Surrogate-model predictions

Pd₃Sn(110)/SrAu₂O₄(110) junction
functional: ML-estimated r2SCAN+rVV10
remark: this method failed a lab check: work of separation
ideal work of separation (W_sep): 2.42 J m-2

ZrB₁₂(110)/Rb₂ZnCl₄(010) junction
functional: ML-estimated r2SCAN+rVV10
remark: this method failed a lab check: work of separation
ideal work of separation (W_sep): 0.69 J m-2

In₂S₃(001)/KLaO₂(101̄4) junction
functional: ML-estimated r2SCAN+rVV10
ideal work of separation (W_sep): 0.93 J m-2

I4/mcm CuAl2(101) on Pm-3m LaSn3(110)
functional: ML-estimated r2SCAN+rVV10
ideal work of separation (W_sep): 1.55 J m-2